## Al (100) (Fm-3m)/TaBO4 (110) (I41/amd) interface
ML-r²SCAN+rVV10 with HSE06 band edges results
remark: this method failed a lab check
electron barrier: 0.74 eV